According to ML-r²SCAN+rVV10, a dilute Pt impurity in rhombohedral Sb [R-3m] has a heat of solution from its element of 0.1 eV. At the ML-r2SCAN level, a dilute Ca impurity in hexagonal Ta [P63/mmc] shows a heat of solution from its element of 2.8 eV.